Neural-network predictions for real and hypothetical materials.

compound, symmetry, functional, plasmonic quality −ε1/ε2 at 633 nm
Rh-Pt-Y-Ga compound Rh4Pt2Y2Ga, I4/mmm, ML-r2SCAN, 0.13
Ti-Mn-Ba-Al compound TiMnBaAl, F-43m, ML-r2SCAN, 0.10
Y-Zn-Ga compound YZn5Ga2, Immm, ML-r2SCAN, 0.04
Sr-Sc-Al compound SrSc4Al5, P4/mmm, ML-r2SCAN, 0.07